Source of all values: a machine-learned model estimating the named method's output, not calculations or measurements. Some random noise has been added.

At the estimated r2SCAN level, the segregation energy (best interface site versus semiconductor bulk, negative values favour pile-up) for interstitial Au where Hf5Si3 meets Si(111) (remark: an idealized interface) is -1.8 eV.
With estimated r2SCAN, the best-site segregation energy (interface minus semiconductor interior) for one Zn atom in place of a host Ge atom at the Gd3Si5/Ge(111) interface (remark: an idealized interface) is -0.74 eV.
What does estimated r2SCAN give for the segregation energy per atom (most stable interface position minus a position inside the semiconductor) of Zr2Si on Si(111) with an extra Cu atom between lattice sites at the interface (remark: an idealized interface)? -1.7 eV.
Question: For the nearest-neighbour configuration of Sn at a site normally held by Al and the O vacancy in θ-Al2O3 (remark: all defects neutral), what is the defect-defect binding energy in estimated HSE06? Answer: 2.31 eV.
Result for Ni at an interstitial site captured by the V_Si defect in 3C-SiC, estimated HSE06 level, pair binding energy (energy of the isolated neutral defects minus that of the neutral pair): about 6.71 eV.
Estimated work of separation after relaxation for an overlayer of Ni(001) on N-ended ε-TaN-type TaN(11-21) with 0.47 ML of B at the buried interface (remark: this method has passed no lab check, and failed one on pairs that react) (estimated r2SCAN+rVV10): about 2.74 J/m2.
For the amorphous Ta0.8Zr0.2O2.4/SiGe3(001) heterointerface hosting the Cu interstitial (remark: an idealized interface; a learned potential made the glass), we find the estimated r2SCAN interface segregation energy to be -0.8 eV.
Entry for the Sn(100)/TiSi(001) (FeB structure) boundary decorated with an amount of S equivalent to 1.12 ML (remark: this method has passed no lab check, and failed one on pairs that react): estimated r2SCAN+rVV10 work of adhesion (energy per area to part the interface into relaxed surfaces, leaving the impurity where the energy is lower) = about 0.60 J/m2.
Note on Ge with a single Cr atom replacing Ge sitting right next to a substitutional W atom: defect-pair binding energy (all species neutral, positive for attraction) with estimated HSE06 is about 2.10 eV.
For a pair of adjacent defects in silicon comprising one Pt atom in an interstitial position and a single N atom replacing Si, the defect-pair binding energy (all species neutral, positive for attraction) at the estimated HSE06 level of theory is 1.8 eV.
The estimated r2SCAN+rVV10 film-substrate work of separation (including relaxation, with the impurity remaining on the surface where it is more stable) for a film of Cu(001) on Al2O3(11-20) (corundum structure) with 4.2e14 F atoms per square centimetre at the interface (remark: this method failed a lab check: a work of adhesion's change between two substrates) is 1.9 J/m2.
Evaluating the bulk-to-interface transfer energy (dopant energy at the best interface site minus that in the semiconductor) for Bi on the Si sublattice at the junction of Pd3Pb and SiGe(001) (remark: an idealized interface) with estimated r2SCAN gives -2.21 eV.
Question: For a vacant site bordered by four Sb in substitutional positions in silicon after capturing Pt at an interstitial site, what is the trap binding energy (last interstitial only, all species neutral, positive if trapped) in estimated HSE06? Answer: 1.64 eV.
At the estimated r2SCAN level, the segregation energy per atom (most stable interface position minus a position inside the semiconductor) for the As-on-Si substitution placed at the Zr3Cu4Si2-on-Si(110) interface (remark: an idealized interface) is about -1.67 eV.
